Machine-learned estimates follow: all values approximate what the named method would give, and none is a calculation or measurement. Some random noise has been added.

Our estimated DFT (r2SCAN) estimate of the bulk-to-interface transfer energy (dopant energy at the best interface site minus that in the semiconductor) for the Cu interstitial where Sc$_{0.8}$Y$_{0.2}$O$_{1.5}$ meets Si(001) (remark: an idealized interface; a learned potential made the glass) is -0.3 eV.
Turning to a vacancy–Cu defect pair (v_Ge–Cu_Ge) in zinc-blende Si0.5Ge0.5 (ordered alloy), the estimated hybrid DFT (HSE06) E_bind (neutral pair from neutral constituents, positive if bound) amounts to about 1.35 eV.
Method: estimated hybrid DFT (HSE06); property: binding energy (positive if they attract) (between neutral defects); structure: the Co_{i}–Cu_{i} pair in cubic BAs (F-43m); value: 0.7 eV.
We report the estimated hybrid DFT (HSE06) binding energy (positive if they attract) (between neutral defects) for the S–Hf complex (S(N)–Hf(i)) in wurtzite GaN as -0.4 eV.
For the relaxed film-substrate work of separation for a layer of Bi(0001) on a substrate of B-terminated HfB$_{2}$(0001) with 4.5e14 N atoms per square centimetre sandwiched between them (remark: not checked against measurements), the estimated DFT (r2SCAN) value is about 0.3 J/m².
The short answer is that the estimated hybrid DFT (HSE06) association energy (energy cost of separating the pair) for neutral defects for a pair made of a Mn interstitial defect and Sb on the As site (Mn_i–Sb_As) in zinc-blende AsB is 0.7 eV.
For reference, the estimated DFT (r2SCAN) relaxed separation energy per unit area for a layer of Ir(001) on a substrate of baddeleyite-type ZrO$_{2}$(-111) with 4.5 atoms/nm² of Ti sandwiched between them (remark: not checked against measurements) is 1.64 J/m².
For the binding energy (positive if they attract) (between neutral defects) of Bi at the N position adjacent to the H interstitial (Bi_N–Hᵢ) in 2H-AlN, estimated hybrid DFT (HSE06) yields 0.5 eV.
Here the relaxed work of adhesion for the Au(001)-on-Al-terminated Nb$_{2}$AlC(0001) interface carrying an amount of F equivalent to 0.67 ML (remark: not checked against measurements) is given by estimated DFT (r2SCAN) as 0.9 J/m².
Q: What is the estimated DFT (r2SCAN) relaxed separation work for Pt(001) deposited over 13.9 B atoms per square nanometre on tetragonal zirconia-type ZrO$_{2}$(001) (remark: not checked against measurements)? A: 1.37 J/m².
